Estimates, from a fitted model

Columns: ML-estimated Young's modulus [GPa]; ML-estimated volume per atom [Å³]
InCl3O9, 26.7 15.16
BaV2Cd2O8, 88 14.05
Ni2C, 189 9.23
Mn5Ru, 189 13.08
KCr2BO8, 33.3 14.68
Pt0.3Sn0.7, 92 22.1
Ta0.297Fe0.335Cu0.335Se0.033, 217 13.56
TeAg3, 48.9 20.7
Yb2SrGa2O7, 187 12.40
Mn0.21Ti2.914Al0.804Si0.072, 148 16.56
GdTl2, 61 26.5
Si3Ni5, 199 11.26
Pt0.2Rh0.8, 333 14.01
TiCrPt6, 295 14.71
V9Mn9Cu4, 175 12.98
Al0.15V2.85AuN, 220 12.56
HoSiSn, 113 22.2
GaSeF (Pmmn), 59 19.69
AlV2, 210 14.24
TiNiAs (F-43m), 190 13.81
TaTiV, 106 16.69
Bi13Pt4 (Pmn21), 52 27.8
Mn5Ga8, 124 14.80
Ag3Ge, 82 16.89